Approximate values from a learned model for materials that may not exist (not simulated directly):

With ML-r²SCAN, we obtain for tetragonal Zr₂P₂SbO in P4/nmm a G-modulus of 51 GPa.

With ML-r²SCAN, we obtain for orthorhombic CuRhLaCa in Amm2 a G-modulus of 21.1 GPa.

Calculations on trigonal Au₃Pt₈Ga₂Zn₁₆Nb₆ in P3̄1m with ML-r²SCAN yield a G-modulus of 53 GPa.

With ML-r²SCAN, we obtain for Hf5NiSb3 in P63/mcm a G-modulus of 69 GPa.

With ML-r²SCAN, we obtain for rhombohedral Li₂CN₂ in R3̄ a G-modulus of 15.4 GPa.

Calculations on Sn3O4 in I-4m2 with ML-r²SCAN yield a G-modulus of 20.4 GPa.

Calculations on triclinic Ga₁₁ZnCo₄ in P1 with ML-r²SCAN+D4 yield a G-modulus of 61 GPa.

Calculations on monoclinic SiTeO₅ in P2₁/c with ML-r²SCAN yield a G-modulus of 72 GPa.